Properties predicted by machine learning for possibly hypothetical materials

ML-r2SCAN+rVV10 and r2SCAN predicts that Ga2SiS5 (P3m1, #156) has an intensity of the strongest IR band of 972 km/mol.
ML-r²SCAN predicts that YPd4Sn3 (Pm, #6) has a V/N of 19.6 Å³ per atom.
ML-r2SCAN+rVV10 gives I41/amd Sn(110) on P6/mmm TaB2(10-11) a contact potential difference of 0.01 eV.
ML-r2SCAN+rVV10 predicts that Ba2AgGaN (P2_1/m, #11) has a daylight transmittance of a 10 nm film of 54.1 %.